Machine-learning estimates, not calculations

Q: What does ML-r2SCAN+rVV10 give for the trigonal CaMg2Bi2 (0001)/trigonal SiO2 (01-11) interface?
A: The ideal work of separation (W_sep) is 1.63 J m⁻².

Q: What does ML-r2SCAN+rVV10 give for the rutile RuO2 (101)/hexagonal BeO (0001)A interface (remark: this method failed a lab check: work of separation)?
A: The ideal work of separation (W_sep) is 2.79 J m⁻².